Output of a DFT surrogate for possibly hypothetical materials (not first-principles results)

When Pm-3m Ca3BiN(110) on I-42d ZnSnSb2(100) is calculated with ML-r²SCAN+rVV10 with HSE06 band edges, the valence band offset of Ca₃BiN with respect to ZnSnSb₂ is 0.09 eV. We ran ML-r²SCAN+rVV10 with HSE06 band edges on a film of Al₄CO₄ (010) [Cmc2₁] on AlGaN₂ (010) [Pmc2₁] [wurtzite (10-10)] and found that its valence band offset of Al₄CO₄ with respect to AlGaN₂ is -0.38 eV.